Surrogate-model predictions

At the ML-HSE06 level, substitutional Zn on the Si site with substitutional Sb on the Si site as its nearest neighbour in low quartz (SiO2) shows a binding energy of the neutral pair of 4.48 eV.
According to ML-predicted HSE06, the Zr_Hf substitutional defect next to Cu at a site normally held by Hf in monoclinic HfO2 (P21/c) (remark: shallow levels aren't counted) has a -1/-2 level, VBM-referenced of 1.98 eV.